Machine-learning estimates, not calculations

Compound  Theory  Remark  Reversible work per unit area to separate the interface into two free surfaces [J/m^2]
zinc metatitanate (10−14) covered by Cu3Au(111)  ML-estimated r2SCAN+rVV10  this method failed a lab check: a work of adhesion's change between two substrates  0.94